{"formula": "amorphous Co70Si14B16", "xc": "ML-r2SCAN meta-GGA", "remark": "a learned potential made the glass", "energy of formation [eV per atom]": -0.06}
{"formula": "amorphous Ge8Se84Te8", "xc": "ML-r2SCAN+rVV10", "remark": "a learned potential made the glass", "energy of formation [eV per atom]": 0.03}
{"formula": "amorphous Zn61Si29Sr10 oxide", "xc": "ML-r2SCAN+rVV10", "remark": "a learned potential made the glass", "energy of formation [eV per atom]": -2.28}
{"formula": "amorphous Hf62Fe26Ga12 oxide", "xc": "ML-r2SCAN+rVV10", "remark": "a learned potential made the glass", "energy of formation [eV per atom]": -3.20}
{"formula": "amorphous Cr50Ca28Ni22 oxynitride with 50% N", "xc": "ML-r2SCAN+rVV10", "remark": "a learned potential made the glass", "energy of formation [eV per atom]": -1.52}
{"formula": "amorphous W23Ag20S57", "xc": "ML-r2SCAN+rVV10", "remark": "a learned potential made the glass", "energy of formation [eV per atom]": -0.36}
{"formula": "amorphous Zr0.58Na0.42O0.834N0.357", "xc": "ML-r2SCAN+rVV10", "remark": "a learned potential made the glass", "energy of formation [eV per atom]": -2.56}
{"formula": "amorphous Si0.63B0.37O0.87N0.63", "xc": "ML-r2SCAN+rVV10", "remark": "a learned potential made the glass", "energy of formation [eV per atom]": -1.96}
{"formula": "amorphous Hf0.63Ca0.22Sc0.15O1.556N0.099", "xc": "ML-r2SCAN+rVV10", "remark": "a learned potential made the glass", "energy of formation [eV per atom]": -3.54}
{"formula": "amorphous Ti62Co19Al13Si6", "xc": "ML-r2SCAN meta-GGA", "remark": "a learned potential made the glass", "energy of formation [eV per atom]": -0.22}
{"formula": "amorphous Ni62H38 (density 2.110 g/cm³)", "xc": "ML-r2SCAN+rVV10", "remark": "a learned potential made the glass", "energy of formation [eV per atom]": 0.15}
{"formula": "amorphous Si79C17La4 oxide", "xc": "ML-r2SCAN+rVV10", "remark": "a learned potential made the glass", "energy of formation [eV per atom]": -2.90}
{"formula": "amorphous 38.9Ta2O5–61.1MgO (mol%)", "xc": "ML-r2SCAN+rVV10", "remark": "a learned potential made the glass", "energy of formation [eV per atom]": -3.05}
{"formula": "amorphous Ta0.44Ga0.28Al0.28O1.34N0.4", "xc": "ML-r2SCAN+rVV10", "remark": "a learned potential made the glass", "energy of formation [eV per atom]": -2.40}
{"formula": "amorphous In10Sb4Se86", "xc": "ML-r2SCAN+rVV10", "remark": "a learned potential made the glass", "energy of formation [eV per atom]": -0.08}
{"formula": "amorphous Ni75Mg25 oxynitride with 29% N", "xc": "ML-r2SCAN+rVV10", "remark": "a learned potential made the glass", "energy of formation [eV per atom]": -1.12}
{"formula": "amorphous Ge13Sb46Te41", "xc": "ML-r2SCAN+rVV10", "remark": "a learned potential made the glass", "energy of formation [eV per atom]": 0.07}
{"formula": "amorphous Hf77Ti17Nb6 oxide", "xc": "ML-r2SCAN+rVV10", "remark": "a learned potential made the glass", "energy of formation [eV per atom]": -3.62}
{"formula": "amorphous Hf95N5 (density 2.503 g/cm³)", "xc": "ML-r2SCAN+rVV10", "remark": "a learned potential made the glass", "energy of formation [eV per atom]": 0.10}
{"formula": "amorphous 69Ta2O5–31Ga2O3 (mol%)", "xc": "ML-r2SCAN+rVV10", "remark": "a learned potential made the glass", "energy of formation [eV per atom]": -2.77}
{"formula": "amorphous 37Al2O3–42.5SrO–20.5TiO2 (mol%)", "xc": "ML-r2SCAN+rVV10", "remark": "a learned potential made the glass", "energy of formation [eV per atom]": -3.28}
{"formula": "amorphous Ge8In5Te70S17", "xc": "ML-r2SCAN+rVV10", "remark": "a learned potential made the glass", "energy of formation [eV per atom]": -0.01}
{"formula": "amorphous Si54Al31Sr15 oxynitride with 19% N", "xc": "ML-r2SCAN+rVV10", "remark": "a learned potential made the glass", "energy of formation [eV per atom]": -2.73}
{"formula": "amorphous Hf0.77Al0.15Zr0.08O1.261N0.443", "xc": "ML-r2SCAN+rVV10", "remark": "a learned potential made the glass", "energy of formation [eV per atom]": -3.10}